Al2Mo3O12 (Ia-3d, #230) | ML-r2SCAN+U | predicted band gap: 4.28 eV